Formula & Symmetry & Method & Remark & Result \\
\hline
PdTc₄CuIn₈Cd₈ & C2, no. 5 & ML-r²SCAN & - & predicted band gap 0.0 eV \\
Zn2CdSiSeS3 & Cm & ML-r2SCAN, averaged at 300 K, over all directions & - & mean hole mass 0.8 mₑ \\
bismuth scandate/SrZrₓHf₁₋ₓO₃ (x = 0.75) heterostructure on a (001) Ca₀.₅Pb₀.₅Zr₀.₅Hf₀.₅O₃ substrate & - & an ML model of a dielectric-dependent hybrid with spin–orbit coupling & this method failed a lab check & hole barrier from the first layer into the second 1.3 eV \\
boron (101̄1) covered by titanium aluminide (101), coincidence cell 2 & - & ML-r2SCAN+rVV10 with HSE06 band edges & this method failed a lab check & electron barrier 1.2 eV \\